Throughout this document, values are a machine-learned model's estimates of what the named functional would produce, not calculations or measurements. Some random noise has been added.

For Ni on Ge's site next to interstitial Hf in zinc-blende SiGe (F-43m, an ordered alloy), the Eb (energy cost of separating the pair) for neutral defects expected from ML-HSE06 is about 2.15 eV.
The ML-HSE06 result for the E_b (neutral defects, energy cost of separating the pair) of the complex formed by a zirconium-for-germanium substitution and a rhenium-for-silicon substitution in zinc-blende GeSi (an ordered alloy) is 2.30 eV.
We consider the iron interstitial next to the zinc interstitial (Fe_{i}–Zn_{i}) in silicon-I, for which the ML-HSE06 binding energy E_b (neutral defects, positive = bound) is 1.0 eV.
Within ML-HSE06, the pair binding energy (neutral pair from neutral constituents, > 0 is attractive) for interstitial cobalt adjacent to substitutional cadmium in germanium comes to 1.27 eV.
Using ML-HSE06, we find that the association energy (neutral pair from neutral constituents, positive if bound) for V_Ge–Zr_Si in zinc-blende SiGe (modeled as an ordered alloy) is about 2.6 eV.
When a Cu–W defect pair (Cu_i–W_Ge) in zinc-blende Si0.5Ge0.5 (F-43m, alloy in an ordered configuration) is treated with ML-HSE06, the complex binding energy for neutral defects (energy cost of separating the pair) is 2.4 eV.
With the ML-HSE06 functional, the association energy (neutral defects, positive if bound) for tantalum incorporated on the silicon sublattice complexed with an aluminum interstitial in zincblende Si0.5Ge0.5 (alloy with ordered site occupancy) works out to 1.4 eV.
Method: ML-HSE06; property: binding energy (positive if they attract) (between neutral defects); structure: Pd_i-W_Ge in zinc-blende SiGe (F-43m, long-range-ordered alloy); value: about 1.5 eV.
The short answer is that the ML-HSE06 Eb (neutral pair from neutral constituents, positive if bound) for substitutional Sb on the Si site adjacent to a Ni interstitial in zincblende Si0.5Ge0.5 (ordered alloy) is about 0.5 eV.
Here the binding energy E_b (isolated defects minus complex) for neutral pair from neutral constituents for Fe on Ge's site next to interstitial H in diamond-cubic Ge (Fd-3m) is given by ML-HSE06 as 2.1 eV.
For the interstitial binding energy (relative to the existing neutral cluster and a distant neutral interstitial, positive if bound) for the complex formed when an interstitial Cu atom joins a vacancy decorated with four As on adjacent substitutional sites in diamond cubic Si (Fd-3m), the ML-HSE06 value is 3.07 eV.
Modelling the (Pd(i)–Ni(i)) defect complex in α-Ge with ML-HSE06, one finds that the association energy (neutral pair from neutral constituents, positive if bound) is 0.78 eV.
In ML-HSE06, the total binding energy (energy released on assembling the neutral cluster from isolated neutral defects) associated with a single Zn2Sb2V defect in silicon-I is 6.89 eV.
Our ML-HSE06 estimate of the interstitial-to-cluster binding energy for the complex formed when an interstitial N atom joins a single Al3V defect in diamond cubic Si (No. 227) (remark: all defects neutral) is about 4.9 eV.
Question: For a substitutional Mg impurity complexed with a substitutional Zr impurity in α-Ge, what is the binding energy of the complex for neutral pair from neutral constituents (positive means attraction) in ML-HSE06? Answer: 1.79 eV.
The value we adopt for the ML-HSE06 binding energy (positive if they attract) (between neutral defects) of Cu on Ge's site next to interstitial Cu in diamond-cubic Ge (Fd-3m) is 1.46 eV.
The ML-HSE06 data give the association energy (energy cost of separating the pair) for neutral defects for Ag incorporated on the Si sublattice neighboring an interstitial Zr atom in zinc-blende SiGe (F-43m, No. 216, compositionally ordered alloy) as 2.16 eV.
The complex binding energy for neutral pair from neutral constituents (positive means attraction) that ML-HSE06 assigns to the Re–Y complex (Re(Ge)–Y(Ge)) in zinc-blende SiGe (an ordered alloy) is 0.9 eV.
